| Compound | Space group | Method | Electron effective mass [m_e] |
|---|---|---|---|
| NaGaB₁₄ | No. 74 | ML-r²SCAN | 0.48 |
| MgMnF₄ | No. 2 | ML-r2SCAN+U | 0.55 |
| Cs₄Na₂SbAs | No. 187 | ML-r2SCAN+rVV10 | 0.202 |
| AuSb₇Te₁₆F₄₈ | No. 1 | ML-HSE06 with spin-orbit coupling where it matters | 3.6 |
| BiAlSn₆O₁₆ | No. 3 | ML-r²SCAN | 0.240 |
| Na₁₅AlI₁₁Cl₇ | No. 198 | ML-r²SCAN | 0.43 |
| Y₃BiSe₆ | No. 139 | ML-r2SCAN+rVV10 | 0.41 |
| Sr₅La₂Y₃In₅O₂₀ | No. 2 | ML-r²SCAN | 0.45 |
| ZnMnBi₄Se₈ | No. 81 | ML-r2SCAN+rVV10 | 0.30 |
| PbSnSiO₄ | No. 8 | ML-r²SCAN | 0.62 |
| Si₃₈H₃₀Cl₂O₂P₂Ru | No. 2 | ML-r2SCAN+rVV10 | 2.07 |
| Rb₂RuCl₂F₄ | No. 12 | ML-r²SCAN | 34 |
| Cs₂Cd₂Te₃ | No. 19 | ML-r2SCAN+rVV10 | 0.227 |
| YAg₃OIBr₃ | No. 129 | ML-r²SCAN | 0.30 |
| NpNbO₄ | No. 15 | ML-r2SCAN+U | 2.22 |
| C₂₂H₂₈N₂NiO₁₀ | No. 2 | ML-r2SCAN+rVV10 | 7.1 |
| Lu₅In₃S₂F₂₀ | No. 4 | ML-r²SCAN | 0.66 |
| Al₂Ge₅O₁₃ | No. 10 | ML-r²SCAN | 0.33 |
| TaNbVO₆ | No. 163 | ML-r2SCAN+U | 1.89 |
| C₈H₁₄Cl₂Cu₂N₄Te₂ | No. 14 | ML-r2SCAN+rVV10 | 5.1 |
| GdDyS3 | Pnma | ML-r²SCAN | 0.70 |
| K₂Si₃NiP₅H₃O₂₂ | No. 15 | ML-r²SCAN | 35 |
| Li₃Mn₂Fe₂O₈ | No. 1 | ML-r2SCAN+U | 3.1 |
| Ba₃MgRhO₆ | No. 167 | ML-r²SCAN | 6.8 |